# Neural-network predictions

We ran ML-r²SCAN on Sc6SiPb2S7 (No. 5) and found that its bulk modulus of elasticity is 63 GPa. When Mo3W4Nb (No. 47) is calculated with ML-r²SCAN, the bulk modulus of elasticity is 286 GPa. We ran ML-r²SCAN on ScPdZnF7 (No. 47) and found that its bulk modulus of elasticity is 93 GPa. We ran ML-r²SCAN on Rh3La (No. 221) and found that its bulk modulus of elasticity is 155 GPa. We ran ML-r²SCAN on MgIrCoSc (No. 216) and found that its bulk modulus of elasticity is 121 GPa. When CeFe6Ge3As (P-6m2) is calculated with ML-r²SCAN, the bulk modulus of elasticity is 111 GPa. When Y3CoS2 (P-3m1) is calculated with ML-r²SCAN, the bulk modulus of elasticity is 79 GPa. When PdZrBa2O6 (No. 99) is calculated with ML-r²SCAN, the bulk modulus of elasticity is 152 GPa. We ran ML-r²SCAN+rVV10 on Ba2TeS5 (No. 8) and found that its bulk modulus of elasticity is 32 GPa. When Fe4CaP3 (No. 123) is calculated with ML-r²SCAN, the bulk modulus of elasticity is 64 GPa. When PuInAg3Te4 (No. 215) is calculated with ML-r²SCAN+rVV10, the bulk modulus of elasticity is 42 GPa. When Ca2Ru5Ga9 (I4/mmm) is calculated with ML-r²SCAN, the bulk modulus of elasticity is 137 GPa. When AuPt2Zr3 (No. 65) is calculated with ML-r²SCAN, the bulk modulus of elasticity is 167 GPa. When BiSn4Co5Al3Nb (No. 166) is calculated with ML-r²SCAN, the bulk modulus of elasticity is 102 GPa. We ran ML-r²SCAN on Ni2RuCo2 (No. 200) and found that its bulk modulus of elasticity is 223 GPa. We ran ML-r²SCAN+rVV10 on V2Ba3S7 (No. 173) and found that its bulk modulus of elasticity is 39 GPa. We ran ML-r²SCAN on CaSO4 (anhydrous calcium sulfate) (No. 198) and found that its bulk modulus of elasticity is 59 GPa. We ran ML-r²SCAN on La2GeCu (No. 26) and found that its bulk modulus of elasticity is 55 GPa. We ran ML-r²SCAN+rVV10 on InSbTe3 (No. 62) and found that its bulk modulus of elasticity is 19 GPa. We ran ML-r²SCAN+U on ZnTi2ZrMgGe2O11 (No. 2) and found that its bulk modulus of elasticity is 127 GPa. We ran ML-r²SCAN on Tm2Mn15Co12Pt8Se3 (Pm) and found that its bulk modulus of elasticity is 125 GPa. When Ba2PtMgZn6 (R-3m) is calculated with ML-r²SCAN, the bulk modulus of elasticity is 51 GPa. We ran ML-r²SCAN on KLi3Zn4As4 (Pmn21) and found that its bulk modulus of elasticity is 47 GPa. When Zn5Pt3 (No. 65) is calculated with ML-r²SCAN, the bulk modulus of elasticity is 170 GPa.